Estimates, from a fitted model

ML-estimated elastic constant C11 [GPa]:
Ti(TeO4)2, 211
Ta0.08Al0.88In0.0608Ni2.9792, 231
Ba2MgSe3, 67
Lu4Ni9C6N18, 186
Ba4Zr3O10, 270
Mn0.3451Co0.1479Fe2.473O4, 260
Ta0.3Fe0.7, 325
NaH0.84F0.16, 48.0
Ag54Mn23Al23, 111
GeAlCu2, 140
SrMg(SiO3)2, 205
Mo5SiP2, 399
SrAlIn5, 67
CsCaFeCl5, 39.1
In0.7Sc0.3N, 244
SrSnF6, 53